{"formula": "V3In on amorphous HfO2", "xc": "ML-r2SCAN", "remark": "a learned potential made the glass", "unrelaxed work of separation [J/m²]": 1.43}